Surrogate-model predictions

We ran ML-HSE06 on Mg on the Zn sublattice next to Na on the In sublattice in crystalline InGaZnO4, with Ga and Zn ordered in rows and found that its binding energy (positive if they attract) (Mg_Zn(0) + Na_In(0) → Mg_Zn–Na_In(0)) is 0.04 eV. When the 1NN complex of a single Ba atom replacing Hf with the La_Hf substitutional defect in monoclinic HfO2 in P21/c is calculated with estimated HSE06, the binding energy (positive if they attract) (Fermi level at mid-gap) is -0.08 eV. We ran ML-HSE06 on C on interstitial sites, q = -2 in α-quartz SiO2 and found that its migration barrier is 1.75 eV. When one Ta atom in place of a host B atom adjacent to an extra Cl atom between lattice sites in h-BN is calculated with ML-HSE06, the pair binding energy (Ta_B(0) + Cl_i(+1) → Ta_B–Cl_i(+1)) is 2.48 eV. When Sr on Al's site next to Zr on Al's site in θ-Al2O3 in C2/m is calculated with surrogate HSE06 (remark: shallow levels aren't counted), the +1/0 ionization level above the VBM is 0.78 eV. When the Li_i defect as a nearest neighbour of the Sb_Si substitutional defect in SiGe, ordered as zinc blende (the real alloy is random) is calculated with ML-estimated HSE06 (remark: shallow levels aren't counted), the +2/0 level relative to the VBM is 0.9 eV. We ran ML-estimated HSE06 on a nearest-neighbor pair of a N interstitial and an Y_Si substitution in 4H-SiC and found that its pair binding energy at total charge 0 is 1.26 eV. We ran surrogate HSE06 on Au on Si's site next to interstitial N in diamond cubic Si and found that its defect-pair binding energy for Au_Si(0) + N_i(+1) → Au_Si–N_i(+1) is 1.1 eV.